Estimated by a model fitted to DFT

Calculations on the nearest-neighbour pair of N on the O sublattice and Sc on the Hf sublattice in monoclinic HfO2 with surrogate HSE06 yield a binding energy of the pair in charge state +4 of 1.66 eV.

Calculations on the N_Si-V_Si pair carrying total charge +1 in SiC in F-43m (3C) with surrogate r2SCAN yield an energy barrier for diffusion (excluding formation) of 6.79 eV.

Calculations on the nearest-neighbour configuration of a single Cd atom replacing Si and a single Si interstitial in quartz (SiO2) in P3221 with estimated HSE06 (remark: shallow levels aren't counted) yield a ε(0/-1) − E_V of 5.39 eV.

With estimated HSE06, we obtain for substitutional Cl on the O site in the first coordination shell of Fe on the Al sublattice in α-Al2O3 a complex binding energy for total charge 0 of 1.04 eV.